Rough figures, taken from calculations and perturbed at random.

According to approximate r2SCAN, the lowest energy found relative to the nearest-neighbour configuration for defects 5.45 Å apart in charge state +1 for a pair made of gallium on a lattice site and selenium on a lattice site (Ga(Si)–Se(Si)) in silicon equals 0.9 eV.
The approximate r2SCAN lowest energy found relative to the nearest-neighbour configuration for defects 4.55 Å apart in charge state 0 for a pair made of a germanium dopant on an indium site and a nitrogen dopant on an oxygen site (Ge(In)–N(O)) in bixbyite indium sesquioxide (Ia-3, No. 206) is about 0.5 eV.
Method: approximate r2SCAN; property: lowest energy found relative to the nearest-neighbour configuration for defects 3.56 Å apart in charge state +2; structure: a pair made of germanium on a lattice site and sulfur on a lattice site (Ge(C)–S(C)) in carbon (Fd-3m, No. 227); value: about -0.8 eV.
For F on O's site next to Lu on Hf's site in monoclinic HfO2 (P21/c), the lowest energy found relative to the nearest-neighbour configuration for defects 3.92 Å apart in charge state 0 expected from approximate r2SCAN is about 0.54 eV.
The approximate r2SCAN result for the lowest energy found relative to the nearest-neighbour configuration for defects 4.63 Å apart in charge state -2 of a pair made of a nitrogen dopant on an oxygen site and an yttrium dopant on a zirconium site (N(O)–Y(Zr)) in m-zirconium oxide is about -0.25 eV.
